Estimated by a model fitted to DFT

Fm-3m ThO2(110) on F-43m BAs(110) | estimated r2SCAN+rVV10 | work of separation: 0.6 J/m²
Os(0001)/anti-anatase-structured Mo2N(001) interface | estimated r2SCAN+rVV10 (remark: this method has passed no lab check, and failed one on pairs that react) | work of separation: 4.2 J/m²
Na(110)/tugarinovite-structured WO2(100) interface | estimated r2SCAN+rVV10 (remark: this method has passed no lab check, and failed one on pairs that react) | work of separation: 1.1 J/m²
Ru(0001) on Al-ended AlB2(0001) (aluminium diboride structure) | estimated r2SCAN+rVV10 (remark: this method has passed no lab check, and failed one on pairs that react) | work of separation: 4.6 J/m²